Values estimated by a neural network for possibly hypothetical materials (not calculations)

film of ZnSe (110) on SiC (110) (F-43m); ML-r2SCAN+rVV10 (remark: this method failed a lab check); work of separation W_sep 1.36 J/m2
monolayer PtTe2 contacted by HfSiS; ML-r2SCAN+rVV10 with HSE06 band edges (remark: this method failed a lab check); n-type Schottky barrier 0.82 eV
GaAs0.9375P0.0625/GaAs0.25Sb0.75 on In0.5625Al0.4375P(001); ML-HSE06 + SOC (remark: this method failed a lab check); VBM of the first layer relative to the second layer -0.84 eV
monolayer HfSe2 contacted by TaS2; ML-r2SCAN+rVV10 with HSE06 band edges (remark: this method failed a lab check); n-type Schottky barrier 1.14 eV
Y4Sc2Ta2Si3C4 (P-6m2, no. 187); ML-DFT (PBEsol); incompressibility 124 GPa
ZnGa2O4 (P4122); ML-r2SCAN meta-GGA; average linear thermal expansivity at T = 300 K 6.5 10⁻⁶/K
Co-B-W metallic glass (18 at.% B and 4 at.% W, balance Co); ML-r2SCAN meta-GGA (remark: a learned potential made the glass; the modulus is about 15% above a fully relaxed glass's); elastic modulus (E) 181 GPa
ZnWO4 (010) (wolframite structure) covered by Ga (010); ML-r2SCAN+rVV10 with HSE06 band edges; n-type Schottky barrier 0.47 eV
Sc3Al3Cr2In10Ga2O5 (P-31m, no. 162); ML-r2SCAN meta-GGA; shear modulus of elasticity 34.4 GPa
BaNb/ZrO2 gate stack, with 2 O/nm² at the interface; ML-r2SCAN meta-GGA (remark: a learned potential made the glass); unrelaxed work of separation 2.95 J/m2
AgTaO3/Sr0.5Pb0.5TiO3 on BiIn0.75Lu0.25O3(001); an ML model of a dielectric-dependent hybrid + SOC (remark: this method failed a lab check); CBM of the second layer relative to the first layer -0.33 eV
Ni2GdRh4Ge3 (nickel gadolinium rhodium germanide) (P-4m2, no. 115); ML-r2SCAN meta-GGA; incompressibility 181 GPa
Ag2TeO2 (P21, no. 4), (011) surface plane; ML-r2SCAN meta-GGA; work function φ 4.83 eV
Y-Ni-Al compound YNiAl2 (Cmcm, no. 63), (021) surface plane; ML-r2SCAN meta-GGA; work function φ 3.50 eV
Li2Al2Ga2Te4Se3 (P1, no. 1); ML-r2SCAN and r2SCAN+rVV10; clamped-ion dielectric permittivity ε(∞) 6.24
Pr3Nd3NiIrC2 (P-6, no. 174); ML-r2SCAN+rVV10; shear modulus of elasticity 28.1 GPa
Ac4FeAl3O12 (Im-3m), neutral O vacancy, O-rich; ML-r2SCAN+rVV10; formation energy E_f 5.47 eV
CuZr2O5 (copper zirconium oxide) (Cmmm, no. 65); ML-r2SCAN+U and HSE06; low-frequency dielectric constant 19.7
Sr(VO)2(AsO4)2 (Fdd2, no. 43), (010) surface plane, from the bulk band edges; ML-HSE06 hybrid DFT; ionization energy 7.95 eV
Ca-Zn-Au compound Ca5Zn2Au (I4/mcm, no. 140); ML-r2SCAN meta-GGA; enthalpy of formation -0.36 eV atom⁻¹
AgMgGaF6 (silver magnesium gallium fluoride) (P-31c, no. 163); ML-HSE06 hybrid DFT; estimated bandgap energy 4.58 eV
ZnCrF5 (zinc chromium fluoride) (C2/c, no. 15); ML-r2SCAN+U; average electron effective mass 1.74 m0
Na4Rh3IrS8 (R-3m), (21-34) surface; ML-r2SCAN+rVV10; ionization energy 4.33 eV
FeP4O12 (C2/c, no. 15), (100) surface plane; ML-r2SCAN meta-GGA; ionization energy 8.50 eV
Re3HSe4 (Cmcm), (131) surface; ML-r2SCAN+rVV10; ionization energy 5.34 eV
Ag13Al5 (Pm); ML-r2SCAN meta-GGA; estimated bandgap energy 0.00 eV
HoAs (100) on top of MgMoN2 (10-12), lattice match 2; ML-r2SCAN+rVV10 with HSE06 band edges (remark: this method failed a lab check; 4f levels left out); n-type Schottky barrier 1.16 eV
ZnMgS (25% Zn)/AlGaAs (56.25% Al) interface, pseudomorphic on GaAs(001); ML-HSE06 + SOC (remark: this method failed a lab check); VBM of the first layer relative to the second layer -2.06 eV
2L-MgCd3Cl2(OH)6; ML-r2SCAN+rVV10 (remark: this method failed a lab check); ideal work of separation 0.466 J/m2
Nb2V3Mo3 (Immm), (001) surface; ML-RPBE; Ead of N using RPBE -2.19 eV
CuBS2 (I-42d), Tb on Cu's site, in the growth that favours it most; ML-r2SCAN with HSE06 band edges (remark: further charges may be stable); defect formation energy at mid-gap 5.11 eV
Hf-Nb-Ni compound HfNbNi2 (R3m, no. 160), (11-20) surface plane; ML-r2SCAN meta-GGA; work function φ 4.22 eV